Machine-learning estimates:

When the junction between Ba0.5Sr0.5Hf0.5Sn0.5O3 and BaHf0.75Sn0.25O3 on BiScO3(001) is calculated with an ML model of a dielectric-dependent hybrid with spin–orbit coupling (remark: this method failed a lab check), the hole barrier from the first layer into the second is -0.09 eV. When YIn2ZrS4 (space group P2/m, monoclinic) is calculated with ML-DFT (r2SCAN), the plasma frequency is 2.78 eV. We ran ML-r2SCAN+U on the (010) face of LiMnPO4 (space group Cmcm, orthorhombic) and found that its ionization energy is 6.83 eV. When PbSiMoO6 (space group Pca2_1, orthorhombic) is calculated with ML-DFT (r2SCAN), the mean lattice thermal conductivity with one isotope of each element at 300 K by the Boltzmann equation in r2SCAN is 1.61 W/(m K). We ran ML-DFT (r2SCAN) on amorphous ZrO2 covered by largely disordered Mg3Ta, with 2 O/nm² at the interface (remark: a learned potential made the glass) and found that its unrelaxed work of separation is 3.40 J/m². When the (110) surface of RbLaS4 (space group P4/nbm) is calculated with ML-r2SCAN+rVV10, the ionization energy is 4.43 eV. When a neutral B vacancy in B2N2Se (space group P1) (B-rich) is calculated with ML-DFT (r2SCAN), the formation energy is 6.25 eV. We ran ML-DFT (r2SCAN) on a neutral Zr vacancy in Sr4Zr8Ti4N5 (space group R3m) (Zr-rich) and found that its formation energy is 2.34 eV. We ran ML-DFT (r2SCAN) on the (-111) face of Fe4CoNi7 (space group P-1, triclinic) and found that its surface energy is 2.26 J/m2. When amorphous ZrO2 covered by crystalline Ru3Pb is calculated with ML-DFT (r2SCAN) (remark: a learned potential made the glass), the unrelaxed work of separation is 0.98 J/m². When La5Si3 (space group I4/mcm, tetragonal) is calculated with ML-DFT (r2SCAN), the phonon-limited resistivity at 300 K is 205 μΩ cm. When K2La2Hf3O10 (space group I4/mmm, tetragonal) is calculated with ML-hybrid DFT (HSE06), the predicted band gap is 5.22 eV. We ran ML-r2SCAN+rVV10 on a-C51H28Si21 (2.002 g/cc) (remark: a learned potential made the glass) and found that its formation energy is 0.24 eV/atom. We ran ML-r2SCAN with HSE06 band edges on the Ge(110)/Sc5Pb3 interface (remark: this method failed a lab check) and found that its electron barrier is 0.48 eV. When NaZnAsW2O10 (space group Imma, orthorhombic) is calculated with ML-DFT (r2SCAN), the mean lattice thermal conductivity with one isotope of each element at 300 K by the Boltzmann equation in r2SCAN is 2.30 W/(m K). When Ag2InAs3 (space group Cc, monoclinic) is calculated with ML-DFT (r2SCAN), the shear modulus is 17.1 GPa. We ran ML-r2SCAN+rVV10 with HSE06 band edges on the interface between Cu(001) and TiO2(001) (anatase structure) and found that its electron barrier is 0.16 eV. We ran ML-r2SCAN and HSE06 on Ba2Sr2VCuBr2O6 (space group C2/c) and found that its static dielectric constant is 11.8. When N_{O} in hexagonal perovskite Ba3MgSb2O9 is calculated with ML-r2SCAN with HSE06 band edges (remark: further charges may be stable), the transition level above valence band (+1/0) is 0.80 eV. We ran an ML model of a dielectric-dependent hybrid with spin–orbit coupling on the junction between Ba0.5Ca0.5SnO3 and NaTaO3 on La0.5Y0.5AlO3(001) (remark: this method failed a lab check) and found that its hole barrier from the first layer into the second is -0.13 eV. When Cl on O's site in BaTh(BO3)2 (space group R-3) is calculated with ML-r2SCAN with HSE06 band edges (remark: further charges may be stable), the transition level above valence band (+1/0) is 4.73 eV. We ran ML-hybrid DFT (HSE06) on La9Sc3Au2Se10 (space group C2/m, monoclinic) and found that its predicted band gap is 0.00 eV. We ran ML-r2SCAN+D3 on amorphous Ge23Sb10Se60Te7 (remark: a learned potential made the glass) and found that its formation energy is -0.16 eV/atom. When the junction between Al0.125Ga0.875As0.625Sb0.375 and Al0.8125Ga0.1875Sb on Al0.6875Ga0.3125Sb(110) is calculated with ML-HSE06 with spin–orbit coupling (remark: this method failed a lab check), the hole barrier from the first layer into the second is 0.18 eV.